ML-r²SCAN+rVV10 predicts that 1T-TaS2/single-layer h-BN has a unrelaxed work of separation of 0.28 J/m².

ML-r2SCAN gives the Co12Si8Ir15(013) surface [#25] a surface energy of 2.21 J/m2.

ML-r2SCAN gives the (111) surface of Nb2Pt [P42/mnm] a surface energy of 2.55 J/m2.

ML-r2SCAN predicts that Y3Hf on amorphous ZrO2 (remark: a learned potential made the glass; this method failed a lab check) has an effective work function of 3.59 eV.

ML-r2SCAN gives the HoHfVSiO8(100) surface [#119] (remark: 4f levels left out) an ionization energy of 7.54 eV.

ML-r²SCAN with HSE06's shift predicts that melt-quenched amorphous (La2O3)0.208(HfO2)0.403(TiO2)0.34(Y2O3)0.05 (remark: a learned potential made the glass; this method failed a lab check) has a predicted Tauc gap of 4.57 eV.

ML-HSE06 gives the BiInO3(101) surface [#62] (from the bulk band edges) an ionization energy of 5.87 eV.

ML-r²SCAN+rVV10 gives C8H16As2O6Zn [#14] a hole mass of 6.7 m_e.

an ML model of a dielectric-dependent hybrid + SOC gives La0.5Bi0.5Sc0.75In0.25O3/LaAlxSc1−xO3 (x = 0.25) on BiSc0.5In0.5O3(001) (remark: this method failed a lab check) a hole barrier from the first layer into the second of 0.64 eV.

ML-r2SCAN gives melt-quenched amorphous As32Sb38Se30 (at.%) (remark: a learned potential made the glass) a static dielectric constant of 28.8.

ML-HSE06 with spin-orbit coupling where it matters, over all directions predicts that Ca2ZrSnN4 [#12] has a mean electron effective mass of 0.48 m_e.

ML-DD-r²SCANH with spin-orbit coupling predicts that ordered Mg0.25Hg0.25Cd0.5Se [#82] has a predicted band gap of 1.84 eV.

ML-r²SCAN+rVV10 gives amorphous Ge50Sb7Te40S3 (remark: a learned potential made the glass) a density of 5.46 g/cm³.

ML-r2SCAN predicts that the ZrRh3/SiGe (110) metal-semiconductor junction has an interface energy of -0.72 J/m².

an ML model of a dielectric-dependent hybrid + SOC predicts that KxNa1−xTaO3 (x = 0.5)/BaHfxGe1−xO3 (x = 0.25) on Ba0.5Pb0.5SnO3(001) (remark: this method failed a lab check) has an electron barrier from the first layer into the second of -0.38 eV.

ML-r²SCAN with HSE06's shift gives amorphous Si70Al30 oxynitride with 67% N (remark: a learned potential made the glass; this method failed a lab check) a predicted Tauc gap of 4.89 eV.